an ML model of a dielectric-dependent hybrid + spin-orbit coupling gives PbZr0.5Ti0.5O3/K0.5Ag0.5Nb0.75Sb0.25O3 on BiScO3(001) (remark: this method failed a lab check) a hole barrier from the first layer into the second of 0.76 eV.
an ML model of a dielectric-dependent hybrid + spin-orbit coupling predicts that K0.5Ag0.5TaO3/sodium tantalate on SrTiO3(001) (remark: this method failed a lab check) has a hole barrier from the first layer into the second of 0.62 eV.
an ML model of a dielectric-dependent hybrid + spin-orbit coupling predicts that strontium titanate/Ba0.5Pb0.5HfO3 on PbTiO3(001) (remark: this method failed a lab check) has a hole barrier from the first layer into the second of -0.32 eV.
an ML model of a dielectric-dependent hybrid + spin-orbit coupling predicts that La0.5Y0.5Al0.75In0.25O3/PbHf0.75Ti0.25O3 on K0.5Ag0.5TaO3(001) (remark: this method failed a lab check) has a hole barrier from the first layer into the second of -1.14 eV.
an ML model of a dielectric-dependent hybrid + spin-orbit coupling predicts that β-Al1.25Ga0.75O3/β-Al0.75Ga1.25O3 on β-Al0.5Ga1.5O3(010) (remark: this method failed a lab check) has a hole barrier from the first layer into the second of -0.09 eV.
an ML model of a dielectric-dependent hybrid + spin-orbit coupling predicts that lead zirconate/lead hafnate on La0.5Bi0.5In0.5Y0.5O3(001) (remark: this method failed a lab check) has a hole barrier from the first layer into the second of 0.02 eV.
an ML model of a dielectric-dependent hybrid + spin-orbit coupling gives strontium stannate/sodium antimonate on PrScO3(001) (remark: this method failed a lab check) a hole barrier from the first layer into the second of -0.10 eV.
an ML model of a dielectric-dependent hybrid + spin-orbit coupling predicts that Ba0.5Sr0.5TiO3/sodium antimonate on SmScO3(001) (remark: this method failed a lab check) has a hole barrier from the first layer into the second of 0.89 eV.
an ML model of a dielectric-dependent hybrid + spin-orbit coupling predicts that β-Al0.25In0.25Ga1.5O3/β-Al0.75Ga1.25O3 on β-Al1.5In0.5O3(001) (remark: this method failed a lab check) has a hole barrier from the first layer into the second of 0.05 eV.
an ML model of a dielectric-dependent hybrid + spin-orbit coupling predicts that lead hafnate/LaAl0.5Y0.5O3 on BaHf0.75Ge0.25O3(001) (remark: this method failed a lab check) has a hole barrier from the first layer into the second of 0.71 eV.
an ML model of a dielectric-dependent hybrid + spin-orbit coupling gives PbZr0.5Hf0.5O3/bismuth scandate on BaSnO3(001) (remark: this method failed a lab check) a hole barrier from the first layer into the second of 0.14 eV.
an ML model of a dielectric-dependent hybrid + spin-orbit coupling predicts that β-AlGaO3/β-Al1.5In0.5O3 on β-Ga2O3(010) (remark: this method failed a lab check) has a hole barrier from the first layer into the second of 0.24 eV.
an ML model of a dielectric-dependent hybrid + spin-orbit coupling predicts that β-Ga2O3/β-Al1.25Ga0.75O3 on β-Al1.5In0.5O3(010) (remark: this method failed a lab check) has a hole barrier from the first layer into the second of 0.07 eV.
an ML model of a dielectric-dependent hybrid + spin-orbit coupling predicts that PbHf0.5Ti0.5O3/CaZr0.75Hf0.25O3 on SrTiO3(001) (remark: this method failed a lab check) has a hole barrier from the first layer into the second of 1.36 eV.
an ML model of a dielectric-dependent hybrid + spin-orbit coupling gives BaZrO3/KTaO3 on Sr0.5Pb0.5Zr0.75Sn0.25O3(001) (remark: this method failed a lab check) a hole barrier from the first layer into the second of -0.39 eV.
an ML model of a dielectric-dependent hybrid + spin-orbit coupling predicts that LaAl0.75Y0.25O3/La0.5Bi0.5GaO3 on LaGaO3(001) (remark: this method failed a lab check) has a hole barrier from the first layer into the second of -0.69 eV.
an ML model of a dielectric-dependent hybrid + spin-orbit coupling gives SrSn0.5Ti0.5O3/potassium tantalate on PrScO3(001) (remark: this method failed a lab check) a hole barrier from the first layer into the second of -0.18 eV.
an ML model of a dielectric-dependent hybrid + spin-orbit coupling gives sodium tantalate/sodium niobate on AgNbO3(001) (remark: this method failed a lab check) a hole barrier from the first layer into the second of -0.18 eV.
an ML model of a dielectric-dependent hybrid + spin-orbit coupling gives Ba0.5Sr0.5HfO3/SrTiO3 on LaAl0.5Ga0.5O3(001) (remark: this method failed a lab check) a hole barrier from the first layer into the second of -0.50 eV.
an ML model of a dielectric-dependent hybrid + spin-orbit coupling predicts that Y0.5Bi0.5InO3/Sr0.5Ca0.5Hf0.25Sn0.75O3 on Ba0.5Ca0.5TiO3(001) (remark: this method failed a lab check) has a hole barrier from the first layer into the second of 1.70 eV.
an ML model of a dielectric-dependent hybrid + spin-orbit coupling gives Sr0.5Ca0.5ZrO3/lanthanum gallate on SrSnO3(001) (remark: this method failed a lab check) a hole barrier from the first layer into the second of -0.53 eV.
an ML model of a dielectric-dependent hybrid + spin-orbit coupling gives β-Al1.25Ga0.75O3/β-Al0.5In0.25Ga1.25O3 on β-Ga2O3(010) (remark: this method failed a lab check) a hole barrier from the first layer into the second of -0.16 eV.
an ML model of a dielectric-dependent hybrid + spin-orbit coupling predicts that β-AlIn0.5Ga0.5O3/β-Al0.5In0.5GaO3 on β-In0.25Ga1.75O3(010) (remark: this method failed a lab check) has a hole barrier from the first layer into the second of -0.25 eV.
an ML model of a dielectric-dependent hybrid + spin-orbit coupling predicts that Ca0.5Pb0.5Zr0.5Hf0.5O3/KTaS3 on PrScO3(001) (remark: this method failed a lab check) has a hole barrier from the first layer into the second of 0.89 eV.
an ML model of a dielectric-dependent hybrid + spin-orbit coupling gives SrZr0.5Sn0.5O3/PbSnO3 on PbTiO3(001) (remark: this method failed a lab check) a hole barrier from the first layer into the second of -1.15 eV.
an ML model of a dielectric-dependent hybrid + spin-orbit coupling gives lanthanum aluminate/BaZr0.25Ti0.75O3 on PrScO3(001) (remark: this method failed a lab check) a hole barrier from the first layer into the second of 0.10 eV.
an ML model of a dielectric-dependent hybrid + spin-orbit coupling predicts that β-Ga2O3/β-AlGaO3 on β-AlIn0.5Ga0.5O3(001) (remark: this method failed a lab check) has a hole barrier from the first layer into the second of 0.10 eV.
an ML model of a dielectric-dependent hybrid + spin-orbit coupling gives potassium tantalate/NaTa0.5Sb0.5O3 on NdScO3(001) (remark: this method failed a lab check) a hole barrier from the first layer into the second of 0.31 eV.
an ML model of a dielectric-dependent hybrid + spin-orbit coupling gives PbHfO3/Ba0.5Ca0.5Zr0.25Hf0.75O3 on LaAl0.25Sc0.75O3(001) (remark: this method failed a lab check) a hole barrier from the first layer into the second of 1.27 eV.
an ML model of a dielectric-dependent hybrid + spin-orbit coupling predicts that β-Al1.25In0.25Ga0.5O3/β-In0.5Ga1.5O3 on β-AlIn0.5Ga0.5O3(−201) (remark: this method failed a lab check) has a hole barrier from the first layer into the second of -0.42 eV.
an ML model of a dielectric-dependent hybrid + spin-orbit coupling predicts that Ba0.5Sr0.5ZrO3/PbZr0.75Ti0.25O3 on BiInO3(001) (remark: this method failed a lab check) has a hole barrier from the first layer into the second of -1.23 eV.
an ML model of a dielectric-dependent hybrid + spin-orbit coupling predicts that silver niobate/lanthanum gallate on Ba0.5Sr0.5TiO3(001) (remark: this method failed a lab check) has a hole barrier from the first layer into the second of 0.88 eV.